Machine-learning estimates, not calculations

Calculations on Rb2TeCl6(100) (Fm-3m) on an Ag2BaSnSe4(001) (I222) substrate with ML-estimated r2SCAN+rVV10 yield a work of separation of 0.4 J/m².
With ML-estimated r2SCAN+rVV10, we obtain for Nb5Si3(110) (I4/mcm) on a Pd(100) (Fm-3m) substrate a work of separation of 4.6 J/m².
Calculations on NbRh3(111) (Pm-3m) on a MgB9N(0001) (R-3m) substrate with ML-estimated r2SCAN+rVV10 (remark: this method failed a lab check: work of separation) yield a work of separation of 5.3 J/m².
Calculations on NbC(100) (Fm-3m) on a PtSn(10-11) (P63/mmc) substrate with ML-estimated r2SCAN+rVV10 yield a work of separation of 2.2 J/m².
With ML-estimated r2SCAN+rVV10, we obtain for P-3m1 Pr2O3(0001) on P63mc CdBr2(0001) a work of separation of 0.5 J/m².
With ML-estimated r2SCAN+rVV10, we obtain for K(111) (Im-3m) on a Ti2InN(0001) (P63/mmc) substrate a work of separation of 1 J/m².
With ML-estimated r2SCAN+rVV10, we obtain for NbN(100) (Fm-3m) on an Al2O3(01-12) (R-3c) substrate (remark: this method failed a lab check: work of separation) a work of separation of 1.2 J/m².
Calculations on KMgF3(100) (Pm-3m) on a Cu2HgGeS4(001) (I-42m) substrate with ML-estimated r2SCAN+rVV10 yield a work of separation of 0.4 J/m².
With ML-estimated r2SCAN+rVV10, we obtain for Pm-3m SrHg(100) on Pnma Ir2Si(010) a work of separation of 2.6 J/m².
With ML-estimated r2SCAN+rVV10, we obtain for FeNi(100) (P4/mmm) on a CaMoO4(001) (I41/a) substrate (remark: this method failed a lab check: work of separation) a work of separation of 1.5 J/m².
With ML-estimated r2SCAN+rVV10, we obtain for GeO2(101) (P42/mnm) on a NdAlO3(0001) (R-3c) substrate a work of separation of 1.5 J/m².
With ML-estimated r2SCAN+rVV10, we obtain for BaHCl(001) (P4/nmm) on a Cu2CdSiTe4(001) (I-42m) substrate a work of separation of 0.4 J/m².
Calculations on ZrO2(110) (Fm-3m) on a Lu2Ti2O7(110) (Fd-3m) substrate with ML-estimated r2SCAN+rVV10 yield a work of separation of 2 J/m².
With ML-estimated r2SCAN+rVV10, we obtain for Pm-3m YZn(110) on F-43m ZnSe(110) (remark: this method failed a lab check: work of separation) a work of separation of 1.6 J/m².
With ML-estimated r2SCAN+rVV10, we obtain for NbB(001) (Cmcm) on a BaSi2O5(100) (Pnma) substrate (remark: this method failed a lab check: work of separation) a work of separation of 0.8 J/m².
Calculations on AlSb(110) (F-43m) on a TiO2(110) (P42/mnm) substrate with ML-estimated r2SCAN+rVV10 yield a work of separation of 0.6 J/m².